Machine-learning estimates, not calculations

| Formula | Symmetry | Case | Theory | Result |
|---|---|---|---|---|
| rhombohedral LaAlO3 | - | nearest-neighbour configuration of Se at a site normally held by O and Mn substituting for La | ML-predicted HSE06 | defect-pair binding energy for Mn_La(+1) + Se_O(+3) → Mn_La–Se_O(+4) 1.39 eV |
| corundum (Al2O3) | - | Ca_Al-Co_i complex | estimated HSE06 | association energy for Ca_Al(0) + Co_i(+2) → Ca_Al–Co_i(+2) 1.47 eV |
| fluorite CeO2 | - | vacancy of Ce next to a vacancy of Ce | ML-predicted HSE06 | binding energy (positive if they attract) (v_Ce(-4) + v_Ce(-2) → v_Ce–v_Ce(-6)) -0.07 eV |
| wurtzite GaN | - | iron substituting for gallium next to a W_Ga substitution | estimated HSE06 | association energy for Fe_Ga(-1) + W_Ga(+1) → Fe_Ga–W_Ga(0) 0.73 eV |
| zinc-blende SiGe | F-43m | vacancy of Si next to interstitial K, an ordered alloy | surrogate HSE06 | binding energy (positive if they attract) (v_Si(-2) + K_i(+1) → v_Si–K_i(-1)) 1.33 eV |
| monoclinic ZrO2 | - | vacancy left by a missing Zr atom and the As-on-Zr substitution on neighbouring sites | estimated HSE06 | energy lowering upon pairing, As_Zr(+1) + v_Zr(-4) → As_Zr–v_Zr(-3) 1.59 eV |
| baddeleyite-type HfO2 | - | nearest-neighbour configuration of interstitial Li and substitutional Y on the Hf site | ML-estimated HSE06 | pair binding energy at total charge -2 -0.02 eV |
| HfZrO4 | Pc | In substituting for Hf beside substitutional C on the O sublattice, an ordered alloy | ML-estimated HSE06 | fixed-charge binding energy for C_O(+2) + In_Hf(-1) → C_O–In_Hf(+1) 0.94 eV |
| cubic BN | - | Ga on the B sublattice paired with C substituting for B at nearest-neighbour distance | estimated HSE06 | neutral-state association energy 0.59 eV |
| 3C-SiC | - | Cl_C substitutional defect as a nearest neighbour of substitutional In on the Si site | ML-HSE06 | binding energy (positive if they attract) (Cl_C(+3) + In_Si(-1) → Cl_C–In_Si(+2)) 2.01 eV |
| β-Ga2O3 | - | B_Ga substitution next to Sr substituting for Ga | surrogate HSE06 | charge-neutral pair binding energy 1.06 eV |
| alpha-quartz GeO2 | - | Nb_Ge-W_Ge pair | estimated HSE06 | binding energy (positive if they attract) (Nb_Ge(+1) + W_Ge(0) → Nb_Ge–W_Ge(+1)) 0.43 eV |
| tetragonal SrTiO3 | - | copper at a strontium site paired with manganese in place of one strontium atom | ML-predicted HSE06 | binding energy of the complex formed via Cu_Sr(+1) + Mn_Sr(+2) + h⁺ → Cu_Sr–Mn_Sr(+4) 0.18 eV |
| α-CaF2 | - | Cr interstitial paired with Y occupying one Ca site at nearest-neighbour distance | ML-estimated HSE06 | binding energy of the +3 complex -0.82 eV |
| wurtzite AlN | P63mc | Se_N-Zn_Al pair | ML-estimated HSE06 | binding energy evaluated at the conduction band's bottom 0.79 eV |
| α-quartz SiO2 | - | Y on Si's site next to Zr on Si's site | ML-HSE06 | energy lowering upon pairing, Y_Si(+1) + Zr_Si(0) → Y_Si–Zr_Si(+1) 0.74 eV |
| diamond | - | tin on the carbon site next to a chlorine atom at an interstitial site | ML-predicted HSE06 | binding energy, neutral complex from neutral partners 0.48 eV |
| InGaZnO4 | P2/m | Nb on Zn's site next to Sn on Ga's site, an ordered alloy | ML-HSE06 | neutral complex dissociation energy -0.24 eV |
| Si | - | defect pair of a Si vacancy and a vanadium interstitial defect | ML-estimated hybrid DFT (HSE06) | binding energy Eb (V_{Si} (q = 0) + vanadium_{i} (q = +1) ⇌ (V_{Si}–vanadium_{i}) (q = +1), > 0 is attractive) 2.42 eV |
| β-Si3N4 | - | single Mn interstitial paired with Li at a site normally held by Si at nearest-neighbour distance | ML-HSE06 | pair binding energy (Li_Si(-3) + Mn_i(+1) → Li_Si–Mn_i(-2)) 3.21 eV |
| zinc-blende ZnTe | - | nearest-neighbour configuration of Mn substituting for Zn and substitutional S on the Te site | surrogate HSE06 | complex binding energy for total charge 0 0.28 eV |
| orthorhombic Si2N2O | - | F_N-Y_Si pair | ML-HSE06 | complex binding energy, F_N(-2) + Y_Si(-1) → F_N–Y_Si(-3) 0.02 eV |
| cubic InP | F-43m | F on P's site next to Zn on In's site | ML-estimated HSE06 | pair binding energy for a Fermi level at the valence band's top 1.06 eV |
| B4 ZnO | - | Si_Zn substitutional defect as a nearest neighbour of a single Be atom replacing Zn | ML-predicted HSE06 | energy released by the reaction Be_Zn(0) + Si_Zn(+2) → Be_Zn–Si_Zn(+2) 0.03 eV |
| anatase TiO2 | - | single As atom replacing Ti next to Ca substituting for Ti | surrogate HSE06 | pair binding energy (As_Ti(+1) + Ca_Ti(0) → As_Ti–Ca_Ti(+1)) 0.49 eV |
| cuprite Cu2O | - | Zr occupying one Cu site next to Hf occupying one Cu site | ML-HSE06 | neutral complex dissociation energy 0.87 eV |
| bulk 2H-MoS2 | - | Nb on Mo's site next to interstitial Na | estimated HSE06 | Fermi-level-dependent binding energy at the valence band's top 0.38 eV |
| zircon-type HfSiO4 | - | As on O's site next to N on O's site | ML-predicted HSE06 | reaction energy gain for As_O(+2) + N_O(0) → As_O–N_O(+2) 2.88 eV |
| bixbyite In2O3 | - | 1NN complex of an extra C atom between lattice sites with Zr at a site normally held by In | ML-estimated HSE06 | binding energy in the neutral charge state 0.33 eV |
| zinc-blende CdTe | F-43m | nearest-neighbor pair of Ge on the Cd site and F on the Te site | estimated HSE06 | binding energy (positive if they attract) (F_Te(+1) + Ge_Cd(0) → F_Te–Ge_Cd(+1)) 0.86 eV |
| MgO | Fm-3m | Fe at a site normally held by Mg directly beside Al substituting for Mg | surrogate HSE06 | complex binding energy for total charge -1 0.65 eV |
| zinc-blende GaSb | - | first-neighbour pair formed by a single P atom replacing Ga and one Mo atom in place of a host Ga atom | surrogate HSE06 | binding energy, neutral complex from neutral partners 0.29 eV |